Machine-learning estimates, not calculations

{"formula": "film of Ti(0001) on Si2N2O(110)", "xc": "estimated r2SCAN+rVV10", "remark": "this method failed its lab check", "work of separation [J/m²]": 3.14}
{"formula": "orthorhombic BaCl2(100) deposited on orthorhombic RuGa2(111)", "xc": "estimated r2SCAN+rVV10", "work of separation [J/m²]": 0.47}
{"formula": "tetragonal Nb5Se4(100) deposited on cubic Co2MnSi(110)", "xc": "estimated r2SCAN+rVV10", "work of separation [J/m²]": 1.24}
{"formula": "B2 TiTc(100) deposited on tetragonal CdZnTe2(001) [zincblende (100)]", "xc": "estimated r2SCAN+rVV10", "remark": "this method failed a lab check: work of separation", "work of separation [J/m²]": 2.6}
{"formula": "monoclinic Ta2O5(100) deposited on monoclinic SrGa4O7(100)", "xc": "estimated r2SCAN+rVV10", "work of separation [J/m²]": 1.91}
{"formula": "Os(0001) on Si-ended RuSi(111) (caesium chloride structure)", "xc": "estimated r2SCAN+rVV10", "remark": "this method has passed no lab check, and failed one on pairs that react", "work of separation [J/m²]": 4.46}
{"formula": "P-3m1 TiTe2(0001) on C2/m In2Si2O7(110)", "xc": "estimated r2SCAN+rVV10", "remark": "this method failed a lab check: work of separation", "work of separation [J/m²]": 0.41}
{"formula": "α-BiNbO4(010) deposited on rhombohedral RbNdS2(10-14)", "xc": "estimated r2SCAN+rVV10", "work of separation [J/m²]": 0.51}
{"formula": "spinel MgIn2S4(100) deposited on orthorhombic SrBi2Ta2O9(100)", "xc": "estimated r2SCAN+rVV10", "work of separation [J/m²]": 1.04}
{"formula": "cubic AcH2(111) deposited on pyrite-type PdAs2(111)", "xc": "estimated r2SCAN+rVV10", "work of separation [J/m²]": 2.7}
{"formula": "F-43m GaP(100) on I41/a SrZnF4(001)", "xc": "estimated r2SCAN+rVV10", "work of separation [J/m²]": 1.06}
{"formula": "orthorhombic ThS2(100) deposited on SiC(100) [F-43m]", "xc": "estimated r2SCAN+rVV10", "work of separation [J/m²]": 3.18}